compound, method, remark, threshold shift [V]
"SiO2/HfO2 (amorphous, oxide dipole layer with Nd/Ca = 75/25)", ML-DFT-r2SCAN, a learned potential made the glass; this method failed a lab check; the HfO2 is largely crystalline, -0.69